Predictions of a model fitted to DFT for real and hypothetical materials (not simulated directly):

orthorhombic Th$_{2}$CoSi$_{3}$ (thorium cobalt silicide) (Fmmm) | ML-DFT-r2SCAN | direction-averaged coefficient of linear thermal expansion (CLTE) at room temperature: 8.2 ppm/K
AuLa3N (Cmcm, no. 63) | ML-DFT-r2SCAN | direction-averaged coefficient of linear thermal expansion (CLTE) at room temperature: 10.8 ppm/K
hexagonal Co$_{3}$F$_{2}$Mg$_{12}$RuSi$_{6}$ (P$\bar{6}$m2) | ML-DFT-r2SCAN | direction-averaged coefficient of linear thermal expansion (CLTE) at room temperature: 13.9 ppm/K
trigonal Hf$_{2}$B (hafnium boride) (P$\bar{3}$m1) | ML-DFT-r2SCAN | direction-averaged coefficient of linear thermal expansion (CLTE) at room temperature: 6.6 ppm/K
orthorhombic NaLiMnN (sodium lithium manganese nitride) (Cmmm) | ML-r²SCAN, quasi-harmonic to first order | mean linear thermal expansion coefficient at room temperature from r2SCAN: 24.9 ppm/K
AgPt2F11 (I4/mcm) | ML-r²SCAN, quasi-harmonic to first order | mean linear thermal expansion coefficient at room temperature from r2SCAN: 21.0 ppm/K
Hf5Te4 (C2/m) | ML-DFT-r2SCAN | direction-averaged coefficient of linear thermal expansion (CLTE) at room temperature: 10.7 ppm/K
cubic Pd-Ga compound Pd$_{7}$Ga (Im$\bar{3}$m) | ML-r²SCAN, quasi-harmonic to first order | mean linear thermal expansion coefficient at room temperature from r2SCAN: 12.8 ppm/K
monoclinic La-Co-Ga compound La$_{3}$CoGa$_{2}$ (C2/c) | ML-r²SCAN, quasi-harmonic to first order | mean linear thermal expansion coefficient at room temperature from r2SCAN: 12.2 ppm/K
tetragonal Y-Ir-Pd compound Y$_{5}$Ir$_{2}$Pd (I4/mcm) | ML-r²SCAN, quasi-harmonic to first order | mean linear thermal expansion coefficient at room temperature from r2SCAN: 12.0 ppm/K
monoclinic Cs$_{2}$I$_{4}$O$_{11}$ (P2$_{1}$/c) | ML-r²SCAN, quasi-harmonic to first order | mean linear thermal expansion coefficient at room temperature from r2SCAN: 22.2 ppm/K
orthorhombic B$_{2}$CaN$_{14}$ (Cmm2) | ML-r²SCAN, quasi-harmonic to first order | mean linear thermal expansion coefficient at room temperature from r2SCAN: 26.3 ppm/K